These calculated values have been blurred a little, so none is exact.

For substitutional Zn on the Al or In site at the In₀.₅Al₀.₅As/InP(001) heterointerface (areal density 1.43 × 10¹⁴ cm⁻²), we find the approximate HSE06 energy to transfer the dopant from the In₀.₅Al₀.₅As interior to the interface to be about 0.04 eV.
For Be in place of Ga or In at the interface of In0.5Ga0.5As on InP(001) (1.43×10¹⁴ per cm²), the energy to transfer the dopant from the In₀.₅Ga₀.₅As interior to the interface at the approximate r²SCAN level of theory is about 0.0 eV.
The value we adopt for the approximate r²SCAN energy to transfer the dopant from the In₀.₅Ga₀.₅As interior to the interface of Mn in place of Al, Ga or In at the interface of In0.5Al0.5As on In0.5Ga0.5As(001) (1.44×10¹⁴ per cm²) is 0.0 eV.
Approximate r²SCAN predicts the energy to transfer the dopant from the GaN interior to the interface for arsenic substituted for nitrogen at the interface of In₀.₂₅Ga₀.₇₅N grown on GaN(0001) (areal density 2.85 × 10¹⁴ cm⁻²) to be about -0.4 eV.
The approximate r²SCAN result for the energy to transfer the dopant from the In₀.₅Ga₀.₅As interior to the interface of substitutional Cd on the Ga or In site at the In₀.₅Ga₀.₅As/InP(001) heterointerface (areal density 0.72 × 10¹⁴ cm⁻²) is about 0.06 eV.
Density functional theory with approximate r²SCAN puts the dopant segregation energy (interface minus Si bulk) for Pb in place of Ge or Si at the interface of Si0.5Ge0.5 on Si(110) (0.6×10¹⁴ per cm²) (remark: the alloy is an ordered stand-in) at -0.04 eV.
If approximate r²SCAN is used for O as an interstitial at the interface of Si0.5Ge0.5 on Ge(001) (1.55×10¹⁴ per cm²) (remark: the alloy is an ordered stand-in), the resulting dopant segregation energy (interface minus Ge bulk) is about -1.77 eV.
Note that the approximate r²SCAN energy to transfer the dopant from the GaAs interior to the interface for nitrogen substituted for arsenic at the interface of In₀.₂₅Ga₀.₇₅As grown on GaAs(001) (areal density 0.78 × 10¹⁴ cm⁻²) is -0.2 eV.
Density functional theory with approximate r²SCAN puts the energy to transfer the dopant from the GaAs interior to the interface for substitutional S on the As or P site at the In₀.₅Ga₀.₅P/GaAs(001) heterointerface (areal density 0.78 × 10¹⁴ cm⁻²) at about -0.23 eV.
Density functional theory with approximate HSE06 puts the energy to transfer the dopant from the GaAs interior to the interface for F (interstitial) at the boundary between the GaAs layer and the underlying Ge(110) (areal density 1.46 × 10¹⁴ cm⁻²) at -0.17 eV.
For Ga in place of Ge or Si at the interface of Ge on Si(001) (1.69×10¹⁴ per cm²), we find the approximate HSE06 dopant segregation energy (interface minus Ge bulk) to be 0.07 eV.
In this work, the dopant segregation energy (interface minus Si bulk) for an interfacial Ga_Ge or Ga_Si defect in the Si₀.₅Ge₀.₅/Si(111) heterostructure (areal density 0.65 × 10¹⁴ cm⁻²) (remark: the alloy is an ordered stand-in) at the approximate r²SCAN level is about -0.3 eV.
